Estimates for ideal, clean interfaces

We ran ML-r2SCAN+rVV10 on trigonal Ag₂F (101̄0) on orthorhombic CaB₂O₄ (001) (remark: this method failed a lab check: work of separation) and found that its work of separation (WoS) is 0.6 J m-2.
We ran ML-r2SCAN+rVV10 on V (110)/ZnF₂ (110) (rutile structure) (remark: this method failed a lab check: a work of adhesion's change between two substrates) and found that its interfacial cleavage energy is 1.6 J m-2.
When tetragonal Mo₅Ge₃ (101) on hexagonal Ta₄AlC₃ (0001) is calculated with ML-r2SCAN+rVV10, the work of separation (WoS) is 4.3 J m-2.
When hexagonal ZrB₂ (101̄1) on hexagonal Nb₄AlC₃ (0001) is calculated with ML-r2SCAN+rVV10, the work of separation (WoS) is 4.2 J m-2.
We ran ML-r2SCAN+rVV10 on rhombohedral AgScO₂ (011̄2) on hexagonal MnTe (101̄0) and found that its work of separation (WoS) is 0.7 J m-2.
We ran ML-r2SCAN+rVV10 on Ce(111) on Al2O3(01−12) (corundum structure) (remark: this method failed a lab check: a work of adhesion's change between two substrates) and found that its interfacial cleavage energy is 1.6 J m-2.
When cubic ScPt (110) on cubic ZrRu (100) is calculated with ML-r2SCAN+rVV10, the work of separation (WoS) is 3.9 J m-2.
When orthorhombic Nb₂C (100) on tetragonal K₂HgO₂ (001) is calculated with ML-r2SCAN+rVV10 (remark: this method failed a lab check: work of separation), the work of separation (WoS) is 2.6 J m-2.
When P2/c ZnWO4(010) on Pm-3m CsHgF3(110) is calculated with ML-r2SCAN+rVV10, the work of separation (WoS) is 0.6 J m-2.
When orthorhombic Hf₃AlN (001) on cubic CoGa (110) is calculated with ML-r2SCAN+rVV10, the work of separation (WoS) is 3.3 J m-2.
When Ce (001)/SnO (001) (litharge structure) is calculated with ML-r2SCAN+rVV10 (remark: this method failed a lab check: a work of adhesion's change between two substrates), the interfacial cleavage energy is 0.9 J m-2.
We ran ML-r2SCAN+rVV10 on Zn (0001)/TiAl-terminated Ti₃AlN (111) (antiperovskite structure) (remark: this method has passed no lab check, and failed one on pairs that react) and found that its interfacial cleavage energy is 2.8 J m-2.